The ML-estimated unit-cell parameter c of ZnAl4As4S [R3m] is on the order of 21.19 Å.
Correction: the ML-estimated lattice constant c of BaFCl0.8Br0.2 (P4/nmm) is 0.88 nm.
It is well established that the ML-estimated lattice constant c of SrYbGe4N7 (P6_3mc) is 18.22 Å.